Ba4PtAg2 [C2/m] was studied in ML-r2SCAN, where its shear modulus G equals 9 GPa. Pb2WO5 [Cc] was studied in ML-r2SCAN, where its ε_∞ equals 5.0. rhombohedral Na3AlH6 (sodium hexahydroaluminate) [#148] was studied in ML-r2SCAN, where its ε(0) equals 7. Within ML-r2SCAN with HSE06 band edges, Ni2In3 on InAs(001) (remark: this method failed a lab check) is found to have an n-type barrier height of -0.4 eV.